Rough figures, taken from calculations and perturbed at random

| compound | space group | case | method | remark | result |
|---|---|---|---|---|---|
| β-Ga2O3 | C2/m | In at a site normally held by Ga and substitutional C on the O site on neighbouring sites | approximate HSE06 | C_O–In_Ga(+4) may not be converged | binding energy (positive if they attract) (C_O(+4) + In_Ga(0) → C_O–In_Ga(+4)) -0.41 eV |
| α-Al2O3 | - | N on O's site next to Zr on Al's site | approximate HSE06 | N_O–Zr_Al(+4) may not be converged; the host may rearrange around N_O–Zr_Al(+4) | transition level above valence band (+4/+2) 1 eV |
| monoclinic HfO2 | - | strontium atom occupying a hafnium site next to the oxygen vacancy | approximate HSE06 | the host may rearrange around Sr_Hf–v_O(+2); a lower state of Sr_Hf–v_O(+2) may be missing | +2/0 charge-state transition energy above the VBM 0.4 eV |
| 4H-SiC | P63mc | As on Si's site next to Sc on Si's site | approximate HSE06 | - | pair binding energy for a Fermi level at the conduction band's bottom 0.55 eV |
| HfZrO4 | Pc | interstitial oxygen paired with interstitial oxygen, an ordered alloy | approximate HSE06 | the host may rearrange around O_i–O_i(+4); O_i–O_i(+4) may not be converged; the host may rearrange around O_i(+2) | association energy for O_i(+2) + O_i(+2) → O_i–O_i(+4) 0.24 eV |